Machine-learning estimates, not calculations

We ran estimated r2SCAN+rVV10 on MoN(10-10) (P6<sub>3</sub>mc) with an YbPd(110) (Pm-3m) overlayer and found that its ideal work of separation is 2.56 J/m^2.
We ran estimated r2SCAN+rVV10 on Na<sub>3</sub>OCl(100) (Pm-3m) with a LaRh(010) (Cmcm) overlayer (remark: this method failed a lab check: work of separation) and found that its ideal work of separation is 1.12 J/m^2.
When CrSBr(001) (Pmmn) with a ZrIr<sub>3</sub>(111) (Pm-3m) overlayer is calculated with estimated r2SCAN+rVV10 (remark: this method failed a lab check: work of separation), the ideal work of separation is 0.58 J/m^2.
We ran estimated r2SCAN+rVV10 on Pbam Ru5Si3(100) on R-3m B13C2(01-12) and found that its ideal work of separation is 4.7 J/m^2.
We ran estimated r2SCAN+rVV10 on Fm-3m Al(110) on Pm-3m NdHg(110) and found that its ideal work of separation is 1.84 J/m^2.
When Pm-3m TiTc(100) on P4/nmm InBi(001) is calculated with estimated r2SCAN+rVV10, the ideal work of separation is 2.54 J/m^2.
We ran estimated r2SCAN+rVV10 on Cu<sub>2</sub>ZnGeSe<sub>4</sub>(101) (I-42m) with a CoSn<sub>2</sub>(101) (I4/mcm) overlayer (remark: this method failed a lab check: work of separation) and found that its ideal work of separation is 0.95 J/m^2.
When GaAs(100) (F-43m) with a SrHg(100) (Pm-3m) overlayer is calculated with estimated r2SCAN+rVV10 (remark: this method failed a lab check: work of separation), the ideal work of separation is 2.28 J/m^2.
We ran estimated r2SCAN+rVV10 on NbSi<sub>2</sub>(0001) (P6<sub>2</sub>22) with a SmRh(111) (Pm-3m) overlayer and found that its ideal work of separation is 3.82 J/m^2.
We ran estimated r2SCAN+rVV10 on Rb<sub>2</sub>Se(111) (Fm-3m) with an AgScO<sub>2</sub>(0001) (R-3m) overlayer and found that its ideal work of separation is 1.48 J/m^2.
We ran estimated r2SCAN+rVV10 on iridium oxide (110)/cesium hexachloroplatinate (100) (remark: this method failed a lab check: work of separation) and found that its ideal work of separation is 0.34 J/m^2.
When BAs(110) (F-43m) with a Rb<sub>2</sub>Se(110) (Fm-3m) overlayer is calculated with estimated r2SCAN+rVV10, the ideal work of separation is 0.64 J/m^2.
We ran estimated r2SCAN+rVV10 on Au(111) (Fm-3m) with a Cu(110) (Fm-3m) overlayer and found that its ideal work of separation is 2.96 J/m^2.
We ran estimated r2SCAN+rVV10 on P42/mnm GeO2(101) on C2/c CaAl4O7(100) and found that its ideal work of separation is 0.96 J/m^2.
We ran estimated r2SCAN+rVV10 on Ac<sub>2</sub>O<sub>3</sub>(0001) (P-3m1) with a TiSi<sub>2</sub>(010) (Cmcm) overlayer (remark: this method failed a lab check: work of separation) and found that its ideal work of separation is 1.73 J/m^2.
We ran estimated r2SCAN+rVV10 on MoTe<sub>2</sub>(0001) (P6<sub>3</sub>/mmc) with a FeNi<sub>3</sub>(110) (Pm-3m) overlayer (remark: this method failed a lab check: work of separation) and found that its ideal work of separation is 1.35 J/m^2.
We ran estimated r2SCAN+rVV10 on CuPd(110)/CrB-structured YSi(111) (remark: this method has passed no lab check, and failed one on pairs that react) and found that its ideal work of separation is 3.03 J/m^2.
When Ca<sub>4</sub>Bi<sub>2</sub>O(001) (I4/mmm) with a Ni<sub>3</sub>C(10-14) (R-3c) overlayer is calculated with estimated r2SCAN+rVV10 (remark: this method failed a lab check: work of separation), the ideal work of separation is 1.91 J/m^2.
When BaZrO<sub>3</sub>(110) (Pm-3m) with a VN(100) (Fm-3m) overlayer is calculated with estimated r2SCAN+rVV10 (remark: this method failed a lab check: work of separation), the ideal work of separation is 1.14 J/m^2.
We ran estimated r2SCAN+rVV10 on Fm-3m Pd(100) on Im-3m W(111) and found that its ideal work of separation is 4.89 J/m^2.
When SiO<sub>2</sub>(100) (I-42d) with a Ni<sub>2</sub>Si(001) (Pnma) overlayer is calculated with estimated r2SCAN+rVV10 (remark: this method failed a lab check: work of separation), the ideal work of separation is 2.37 J/m^2.
When Im-3m W(110) on Pa-3 ZnSe2(110) is calculated with estimated r2SCAN+rVV10 (remark: this method failed a lab check: work of separation), the ideal work of separation is 2.89 J/m^2.
We ran estimated r2SCAN+rVV10 on BeO<sub>2</sub>H<sub>2</sub>(011) (P2<sub>1</sub>2<sub>1</sub>2<sub>1</sub>) with a Mo<sub>2</sub>N(001) (I4<sub>1</sub>/amd) overlayer (remark: this method failed a lab check: work of separation) and found that its ideal work of separation is 0.95 J/m^2.
We ran estimated r2SCAN+rVV10 on Ga(010) on Li2SiO3(100) (lithium metasilicate structure) (remark: this method failed a lab check: a work of adhesion's change between two substrates) and found that its ideal work of separation is 0.28 J/m^2.
We ran estimated r2SCAN+rVV10 on PtSe<sub>2</sub>(0001) (P-3m1) with a ThTe(110) (Pm-3m) overlayer and found that its ideal work of separation is 1.32 J/m^2.
We ran estimated r2SCAN+rVV10 on Pt(110) (Fm-3m) with a TmAu(100) (Pm-3m) overlayer and found that its ideal work of separation is 5.12 J/m^2.
We ran estimated r2SCAN+rVV10 on B<sub>6</sub>O(10-11) (R-3m) with a Mo<sub>2</sub>C(010) (Pbcn) overlayer (remark: this method failed a lab check: work of separation) and found that its ideal work of separation is 4.41 J/m^2.
We ran estimated r2SCAN+rVV10 on P4/mbm Hf3Si2(110) on I4/mmm HfH2(112) and found that its ideal work of separation is 2.95 J/m^2.
When CdCl<sub>2</sub>(0001) (R-3m) with a NbRu(101) (P4/mmm) overlayer is calculated with estimated r2SCAN+rVV10 (remark: this method failed a lab check: work of separation), the ideal work of separation is 0.96 J/m^2.
We ran estimated r2SCAN+rVV10 on Mo<sub>2</sub>GaC(0001) (P6<sub>3</sub>/mmc) with a Cu<sub>2</sub>SnTe<sub>3</sub>(101) (Imm2) overlayer and found that its ideal work of separation is 2.8 J/m^2.
When AgInSe<sub>2</sub>(101) (I-42d) with a Cr<sub>3</sub>Si(110) (Pm-3n) overlayer is calculated with estimated r2SCAN+rVV10 (remark: this method failed a lab check: work of separation), the ideal work of separation is 2.77 J/m^2.
We ran estimated r2SCAN+rVV10 on CdSe(100) (F-43m) with an InGaAs<sub>2</sub>(100) (P-4m2) [zincblende (110)] overlayer and found that its ideal work of separation is 0.88 J/m^2.